{"formula": "PbI₂ monolayer on a Rh(110) electrode", "xc": "ML-r²SCAN+rVV10 with HSE06 band edges", "remark": "this method failed a lab check", "φBn [eV]": 0.86}
{"formula": "BiOI monolayer on a Ni(111) electrode", "xc": "ML-r²SCAN+rVV10 with HSE06 band edges", "remark": "this method failed a lab check", "φBn [eV]": -0.56}
{"formula": "HfSe₂ monolayer on an Ir(100) electrode", "xc": "ML-r²SCAN+rVV10 with HSE06 band edges", "remark": "this method failed a lab check", "φBn [eV]": 0.46}
{"formula": "InSe monolayer on an AuIn₂(111) electrode", "xc": "ML-r²SCAN+rVV10 with HSE06 band edges", "remark": "this method failed a lab check", "φBn [eV]": 0.20}
{"formula": "SnS monolayer on a TiS₂ electrode", "xc": "ML-r²SCAN+rVV10 with HSE06 band edges", "remark": "this method failed a lab check", "φBn [eV]": 1.89}
{"formula": "PdS₂ monolayer on a Mg(0001) electrode", "xc": "ML-r²SCAN+rVV10 with HSE06 band edges", "remark": "this method failed a lab check", "φBn [eV]": 0.75}
{"formula": "PbI₂ monolayer on an In(101) electrode", "xc": "ML-r²SCAN+rVV10 with HSE06 band edges", "remark": "this method failed a lab check", "φBn [eV]": -0.26}
{"formula": "monolayer Sb2Te3 on CoSi2(110)", "xc": "ML-r²SCAN+rVV10 with HSE06 band edges", "remark": "this method failed a lab check", "φBn [eV]": -0.12}
{"formula": "HfS₂ monolayer on an In(101) electrode", "xc": "ML-r²SCAN+rVV10 with HSE06 band edges", "remark": "this method failed a lab check", "φBn [eV]": 0.24}
{"formula": "WSe₂ monolayer on a HfN(100) electrode", "xc": "ML-r²SCAN+rVV10 with HSE06 band edges", "remark": "this method failed a lab check", "φBn [eV]": 0.42}
{"formula": "BiOCl monolayer on an Au(111) electrode", "xc": "ML-r²SCAN+rVV10 with HSE06 band edges", "remark": "this method failed a lab check", "φBn [eV]": 0.13}
{"formula": "PdSe₂ monolayer on a CuZn(110) electrode", "xc": "ML-r²SCAN+rVV10 with HSE06 band edges", "remark": "this method failed a lab check", "φBn [eV]": 0.94}
{"formula": "monolayer WS2 on Tl(0001)", "xc": "ML-r²SCAN+rVV10 with HSE06 band edges", "remark": "this method failed a lab check", "φBn [eV]": 0.28}
{"formula": "MoSi₂N₄ monolayer on a TaS₂ electrode", "xc": "ML-r²SCAN+rVV10 with HSE06 band edges", "remark": "this method failed a lab check", "φBn [eV]": 1.99}
{"formula": "monolayer BiOBr on PdBi2", "xc": "ML-r²SCAN+rVV10 with HSE06 band edges", "remark": "this method failed a lab check", "φBn [eV]": -0.44}
{"formula": "arsenene monolayer on a HfTe₂ electrode", "xc": "ML-r²SCAN+rVV10 with HSE06 band edges", "remark": "this method failed a lab check", "φBn [eV]": 1.27}